Li and P on each other's sites in Li3BP2O8 in P-1 (charge: 0) was studied in ML-DFT-r2SCAN, where its close anti-site pair energy equals 4.35 eV.
Within ML-DFT-r2SCAN, NbZrTiIr in #121 is found to have a modulus of rigidity (G) of 54 GPa.